Approximate values from a learned model for materials that may not exist:

According to ML-r2SCAN, tetragonal Ta4MnGa (space group P4/mcc, tetragonal) has a stiffness matrix element C66 of 104.2 GPa.
According to ML-r2SCAN, KC3O3 (space group Fddd) has a stiffness matrix element C66 of 7.1 GPa.
According to ML-r2SCAN, monoclinic Sr2Al2SiO7 (space group P2_1, monoclinic) has a stiffness matrix element C66 of 57.3 GPa.
At the ML-r2SCAN level, tetragonal La5Pd2Sb (space group I4/mcm, tetragonal) shows a stiffness matrix element C66 of 16.7 GPa.
At the ML-r2SCAN+rVV10 level, tetragonal Cu2CoSb4 (space group I-42m, tetragonal) shows a stiffness matrix element C66 of 38.6 GPa.
According to ML-r2SCAN, tetragonal TaCu4Au5 (space group P4/mmm, tetragonal) has a stiffness matrix element C66 of 52.1 GPa.
According to ML-r2SCAN+rVV10, monoclinic Y6P2Te3Se (space group C2/m, monoclinic) has a stiffness matrix element C66 of 44.4 GPa.
According to ML-r2SCAN, monoclinic Sr2Yb(BO3)2Cl (space group P2_1/m, monoclinic) has a stiffness matrix element C66 of 42.9 GPa.
According to ML-r2SCAN, BaIr4Mg6 (space group I-42m) has a stiffness matrix element C66 of 34.1 GPa.
According to ML-r2SCAN, monoclinic LiAg3Ir2O6 (space group C2/m, monoclinic) has a stiffness matrix element C66 of 36.5 GPa.
According to ML-r2SCAN, BaSrSi3O8 (space group P21/c) has a stiffness matrix element C66 of 36.2 GPa.
According to ML-r2SCAN+rVV10, triclinic (O2)PbF5 (space group P-1, triclinic) has a stiffness matrix element C66 of 11.2 GPa.
At the ML-r2SCAN level, orthorhombic La2Ga3Rh3 (space group Pmmm, orthorhombic) shows a stiffness matrix element C66 of 41.8 GPa.
According to ML-r2SCAN, monoclinic Zn21Cr3Rh22Au2 (space group C2/m, monoclinic) has a stiffness matrix element C66 of 76.8 GPa.
According to ML-r2SCAN, orthorhombic SrPtFe3 (space group Imma, orthorhombic) has a stiffness matrix element C66 of 35.9 GPa.
At the ML-r2SCAN level, tetragonal ScYGa2 (space group P4/mmm, tetragonal) shows a stiffness matrix element C66 of 66.2 GPa.